# Machine-learning estimates for possibly hypothetical materials (not simulated directly)

1. cubic Ca2FN in Fd-3m, Ga atom occupying a Ca lattice site: ML-DD-RSH-CAM (remark: further charges may be stable) acceptor ionization energy (1−/0) 2.7 eV
2. monoclinic Ge2O6Zr in C2/c, Sb atom occupying a Ge lattice site, at the defect's most favorable μ limit: ML-r2SCAN with HSE06 band edges (remark: further charges may be stable) formation energy for E_F in the middle of the band gap 0.8 eV
3. Ti2Pd3/aluminum nitride (0001): ML-r2SCAN with HSE06 band edges (remark: this method failed a lab check) n-type SBH 2.9 eV
4. AgAlS2 in I-42d, N on S's site, in the growth that favours it most: ML-r2SCAN with HSE06 band edges (remark: further charges may be stable) formation energy for E_F in the middle of the band gap 2.0 eV
5. monoclinic Ca3GeSe4Y2 in Cm: ML-hybrid DFT (HSE06) predicted E_gap 0.5 eV
6. orthorhombic ErNiSi in Pnma: ML-DFT (r2SCAN) intraband plasma frequency 3.6 eV
7. AgCdGaSe3 in Cm, (010) surface: ML-DFT (r2SCAN) ionization potential 5.7 eV
8. rhombohedral Cl18MnNb6Rb2 in R-3, at a temperature of 300 K: ML-r2SCAN+U lattice thermal conductivity without isotope scattering 0.8 W/m·K